Rough figures, taken from calculations and perturbed at random

approximate HSE06 predicts that the Al_In-C_O associate in bixbyite In₂O₃ (space group Ia3̄) (remark: Al_In–C_O(+6) may not be converged) has a (6+/4+) CTL above the VBM of 1.79 eV.
approximate HSE06 gives the Mg_Ga-Fᵢ associate in wurtzite GaN (remark: Mg_Ga–F_i can rearrange into a lower defect; F_i can rearrange into a lower defect) a binding energy (energy released on pairing) for Mg_Ga[−] + Fᵢ[0] → (Mg_Ga–Fᵢ)[−] of 0.56 eV.
approximate HSE06 gives the B_Al-Nᵢ associate in wurtzite AlN a (0/−) CTL above the VBM of 2.9 eV.
approximate HSE06 gives the C_Si-Nᵢ associate in 4H-SiC (remark: C_Si–N_i(+2) can rearrange into a lower defect; the host may rearrange around C_Si–N_i(+2); C_Si–N_i(+1) can rearrange into a lower defect; the host may rearrange around C_Si–N_i(+1); C_Si–N_i can rearrange into a lower defect) a (2+/+) CTL above the VBM of 1.06 eV.
approximate HSE06 predicts that the Ca_Zr-Ge_Zr associate in baddeleyite (ZrO₂) (remark: the host may rearrange around Ca_Zr–Ge_Zr(0); the host may rearrange around Ca_Zr(0)) has a binding energy (energy released on pairing) for Ca_Zr[0] + Ge_Zr[0] → (Ca_Zr–Ge_Zr)[0] of 0.97 eV.
approximate HSE06 gives the N_O-Cuᵢ associate in alpha-Al₂O₃ (space group R3̄c) (remark: N_O–Cu_i(+5) may not be converged) a (5+/3+) CTL above the VBM of 0.41 eV.
approximate r2SCAN predicts that interstitial O diffusion in fcc Au (space group Fm3̄m) has an energy barrier for three-dimensional migration of 0.59 eV.
approximate HSE06 gives the Vac_Zn-Vac_Zn associate in InGaZnO₄ (space group P2/m) (chemically ordered alloy) (remark: v_Zn–v_Zn can rearrange into a lower defect; the host may rearrange around v_Zn(+1); a lower state of v_Zn(+1) may be missing) a binding energy (energy released on pairing) for Vac_Zn[2−] + Vac_Zn[+] → (Vac_Zn–Vac_Zn)[−] of 1.36 eV.
approximate HSE06 predicts that the Al_B-Al_B associate in h-BN (space group P6₃/mmc) (remark: Al_B–Al_B(0) has rearranged away from the named sites; Al_B–Al_B(-1) has rearranged away from the named sites) has a (0/−) CTL above the VBM of 4.36 eV.
approximate r2SCAN gives Cu-vacancy-assisted migration of Cu-site Au in fcc Cu (space group Fm3̄m) an energy barrier for three-dimensional migration of 0.52 eV.
approximate HSE06 gives the Ga_Sn-N_O associate in alpha-SnO (space group P4/nmm) a binding energy (energy released on pairing) for Ga_Sn[+] + N_O[−] → (Ga_Sn–N_O)[0] of 0.23 eV.
approximate r2SCAN gives Ge-vacancy-assisted migration of Ge-site C in diamond-cubic Ge (space group Fd3̄m) (charge state -2) an energy barrier for three-dimensional migration of 2.1 eV.
approximate HSE06 predicts that interstitial Ti diffusion in hexagonal La₂O₃ (space group P3̄m1) (charge state +4) (remark: The lowest form's or the saddle's largest moves, in the smaller cell and then in HSE06, add up to over 0.8 Å, so HSE06's value is less sure) has a migration energy barrier Em parallel to the (0 0 1) plane of 0.98 eV.
approximate HSE06 gives Zn on Ga's site next to a vacancy of As in zinc-blende GaAs (space group F-43m) (remark: the host may rearrange around Zn_Ga–v_As(-2)) a (0/2−) CTL above the VBM of 0.94 eV.
approximate HSE06 gives the Cu_Zn-Liᵢ associate in wurtzite ZnO (space group P6₃mc) a binding energy (energy released on pairing) for neutral pair from neutral constituents of 1.33 eV.
approximate HSE06 gives the As_B-Hᵢ associate in cubic BAs a binding energy (energy released on pairing) for neutral pair from neutral constituents of 1.3 eV.
approximate r2SCAN gives interstitial Hf diffusion in bixbyite Y₂O₃ (space group Ia3̄) (charge state +4) (remark: r2SCAN's barrier changed by -0.49 eV from the smaller supercell to the larger, so it may not be converged in the cell's size; In r2SCAN a form with the displaced host atom further from the guest, or the host further rearranged, lies up to 0.4 eV below the lowest compact form) an energy barrier for three-dimensional migration of 1.88 eV.
approximate HSE06 gives the Sn_Hf-Vac_O associate in monoclinic HfO₂ (space group P2₁/c) a binding energy (energy released on pairing) for neutral pair from neutral constituents of 1.55 eV.
approximate r2SCAN predicts that interstitial Na diffusion in zinc-blende ZnTe (space group F4̄3m) (charge state +1) has an energy barrier for three-dimensional migration of 0.49 eV.
approximate HSE06 gives interstitial Ar diffusion in β-Si₃N₄ (space group P6₃/m) (charge state 0) a migration energy along [0 0 1] of 0.36 eV.
approximate HSE06 predicts that the Re_W-Hᵢ associate in 2H-WS₂ (remark: the donor level of Re_W is probably too deep) has a binding energy (energy released on pairing) for neutral pair from neutral constituents of 0.96 eV.
approximate r2SCAN predicts that S migration by the interstitial mechanism in Si2N2O (space group Cmc21) (orthorhombic, charge -2) has a migration energy along [0 0 1] of 0.48 eV.
approximate r2SCAN gives Ag-vacancy-assisted migration of Ag-site Mn in fcc Ag (space group Fm3̄m) an energy barrier for three-dimensional migration of 0.67 eV.
approximate HSE06 predicts that the Cl_S-P_S associate in molybdenite (MoS₂) (space group P6₃/mmc) has a binding energy (energy released on pairing) for neutral pair from neutral constituents of 1.13 eV.
approximate r2SCAN predicts that vanadium migration by the interstitial mechanism in Ga2O3 (space group C2/m) (β-phase, charge +3, unpaired electrons: 2) (remark: In r2SCAN a form with the displaced host atom further from the guest, or the host further rearranged, lies up to 0.2 eV below the lowest compact form) has a migration energy along [0 0 1] of 0.29 eV.
approximate HSE06 predicts that Niᵢ in Si-I (remark: at or just beyond a band edge in HSE06) has a (+/0) CTL above the VBM of -0.05 eV.
approximate HSE06 gives the Al_Ge-N_O associate in α-quartz GeO₂ a binding energy (energy released on pairing) for Al_Ge[−] + N_O[0] → (Al_Ge–N_O)[−] of -0.16 eV.
approximate HSE06 gives interstitial Ru diffusion in tetragonal SrTiO₃ (space group I4/mcm) (charge state +1, unpaired electrons: 1) (remark: The search reached its limit of time before it had tried every likely hop, so a lower path is likelier than usual; The lowest form's or the saddle's largest moves, in the smaller cell and then in HSE06, add up to over 0.8 Å, so HSE06's value is less sure) an energy barrier for three-dimensional migration of 2.04 eV.
approximate HSE06 gives the Hᵢ-Hᵢ associate in rutile TiO₂ (remark: sensitive to the host's soft mode) a binding energy (energy released on pairing) for neutral pair from neutral constituents of 0.03 eV.
approximate r2SCAN gives Ti-vacancy-assisted migration of Ti-site Cu in rock-salt TiN (space group Fm3̄m) an energy barrier for three-dimensional migration of 2.6 eV.
approximate HSE06 gives the S_O-Fᵢ associate in low quartz (SiO₂) (remark: S_O–F_i(+3) can rearrange into a lower defect; S_O–F_i(+3) may not be converged; the host may rearrange around S_O–F_i(+3); S_O(+2) may not be converged; the host may rearrange around S_O(+2); F_i(+1) can rearrange into a lower defect; F_i can rearrange into a lower defect) a binding energy (energy released on pairing) for S_O[2+] + Fᵢ[+] → (S_O–Fᵢ)[3+] of 2.26 eV.
approximate HSE06 predicts that the Ga_Cd-Hᵢ associate in zinc-blende CdTe has a binding energy (energy released on pairing) for Ga_Cd[+] + Hᵢ[−] → (Ga_Cd–Hᵢ)[0] of 0.82 eV.